Values estimated by a neural network for possibly hypothetical materials.

ML-r²SCAN + spin-orbit coupling run on BaSbTe3 (No. 19) finished: conduction spin splitting = 21.4 meV
ML-r²SCAN run on Ni3Ru (No. 193) finished: interband ε2 (5 eV) = 5.54